According to ML-r2SCAN+rVV10, amorphous Ni56Y44 oxide (remark: a learned potential made the glass) has a formation energy per atom (E_form) of -2.72 eV atom⁻¹.
According to ML-r2SCAN+rVV10, amorphous Sr61Si39 oxide (remark: a learned potential made the glass) has a formation energy per atom (E_form) of -3.24 eV atom⁻¹.